Predictions of a model fitted to DFT

| Crystal | Space group | Method | Remark | Highest phonon wavenumber at q = 0 (without LO–TO splitting) [cm⁻¹] |
|---|---|---|---|---|
| Bi2Se3S6 | R3m, #160 | ML-r2SCAN+rVV10 | without LO-TO splitting | 355 |